Provenance: each value below was estimated by a machine-learned model emulating the named method, and none was calculated or measured. Some random noise has been added.

With ML-HSE06, the pairing energy (isolated neutral defects minus neutral pair, positive if bound) for an extra Cl atom between lattice sites directly beside the Zr_i defect in Si is about 0.4 eV.
What does ML-HSE06 give for the neutral-pair binding energy (positive when the pair is more stable than its separate neutral parts) of the nearest-neighbour configuration of interstitial W and one Br atom in place of a host Si atom in SiGe (F-43m)? 1.9 eV.
We consider a cluster of one Al and two Sn substituted next to a vacancy in germanium, for which the ML-HSE06 total binding energy (fully separated minus clustered, neutral charge states throughout) is 1.73 eV.
The ML-HSE06 neutral binding energy (referenced to the two isolated neutral defects, positive if pairing is favoured) for F occupying one Ge site with Ni at an interstitial site as its nearest neighbour in SiGe, ordered as zinc blende (the real alloy is random) is 2.5 eV.
With exchange and correlation described by ML-HSE06, the neutral-pair binding energy for the first-neighbour pair formed by Co occupying one Si site and the W_i defect in SiGe, ordered as zinc blende (the real alloy is random) is 2.3 eV.
For substitutional Mn in the first coordination shell of substitutional Mo in Si (Fd-3m) (remark: all defects neutral), the ML-HSE06 pairwise binding energy is about 1.69 eV.
The value we adopt for the ML-HSE06 binding energy (cost of moving the two defects far apart, all species neutral) of the 1NN complex of Re on a host lattice site with a single Bi atom replacing Si in silicon is about 1.45 eV.
Applied to one Cu atom in place of a host Ge atom adjacent to Pd on the Ge sublattice in SiGe (F-43m), ML-HSE06 gives the pair binding energy (neutral charge states, negative if unbound) as 0.2 eV.
The binding energy of the added interstitial for a complex of one vacancy and two In on adjoining lattice sites in silicon with interstitial Cl attached (remark: all defects neutral), according to ML-HSE06, is 3.69 eV.
For a vacant site bordered by two Te and two Sn in substitutional positions in Si, the vacancy-dopant cluster binding energy (amount by which the neutral cluster lies below all its isolated neutral parts) at the ML-HSE06 level of theory is 6.9 eV.
For Si with one O atom in place of a host Si atom sitting right next to Mo on a host lattice site (remark: all defects neutral), the ML-HSE06 pairwise binding energy is 2.1 eV.
Result for a vacant site bordered by two N and one Sb in substitutional positions in germanium, ML-HSE06 level, total binding energy (fully separated minus clustered, neutral charge states throughout): 4.79 eV.
